Please note that all values here are machine-learned estimates of the indicated method's results, not actual calculations or measurements. Some random noise has been added.

Estimated neutral-pair binding energy (positive when the pair is more stable than its separate neutral parts) for the Hf_i defect and a single Cu atom replacing Si in adjacent positions in the SiGe (F-43m) lattice (ML-estimated HSE06): 2.5 eV.
In the case of one Cu atom in an interstitial position paired with interstitial Mo at nearest-neighbour distance in germanium, the pair binding strength (energy by which the neutral pair lies below its separate neutral constituents) from ML-estimated HSE06 is 0.88 eV.
Going by ML-estimated HSE06, the defect-pair binding energy for an interstitial Zr atom next to one Fe atom in an interstitial position in silicon (remark: all defects neutral) should be 1.6 eV.
Here the pair binding strength (energy by which the neutral pair lies below its separate neutral constituents) for SiGe with a single Al interstitial sitting right next to substitutional vanadium on the Ge site is given by ML-estimated HSE06 as 1.8 eV.
Density functional theory with ML-estimated HSE06 puts the incremental interstitial binding energy for the complex formed when one Ru atom in an interstitial position joins a monovacancy with one Be substituted in its first shell in Ge (remark: all defects neutral) at about 3.8 eV.
Property: stepwise interstitial binding energy; system: the defect in Si made by adding an interstitial O atom to a cluster of one In substituted next to a vacancy (remark: all defects neutral); ML-estimated HSE06 value: 1.9 eV.
Our ML-estimated HSE06 estimate of the total vacancy-dopant binding energy for a vacancy decorated with one Te and three Se on adjacent substitutional sites in silicon (remark: all defects neutral) is 10.4 eV.
Note that the ML-estimated HSE06 pair dissociation energy (energy needed to split the neutral pair into isolated neutral defects) for Ru on the Si sublattice with the Bi_Si substitutional defect as its nearest neighbour in silicon is about 1.5 eV.
With exchange and correlation described by ML-estimated HSE06, the association energy (energy released on pairing, with all species neutral) for the nearest-neighbour configuration of In on the Ge sublattice and substitutional Cu on the Ge site in SiGe is 0.5 eV.
